Machine-learning estimates, not calculations

* monoclinic ZrO2 (space group P21/c), Ca on Zr's site next to P on O's site: estimated HSE06 (remark: shallow levels aren't counted) transition level above valence band (+1/0) 2.98 eV
* rutile GeO2 (space group P42/mnm), Zn on Ge's site next to interstitial Fe: ML-HSE06 (remark: shallow levels aren't counted) transition level above valence band (+1/0) 1.6 eV
* alpha-Al2O3 (space group R-3c), Cd on Al's site next to F on O's site: ML-estimated HSE06 (remark: shallow levels aren't counted) transition level above valence band (0/-2) 7.45 eV
* 4H-SiC (space group P6<sub>3</sub>mc, #186), complex formed by silicon-site gallium and silicon-site vanadium: ML-predicted HSE06 (remark: shallow levels aren't counted) transition level above valence band (0/-1) 1.57 eV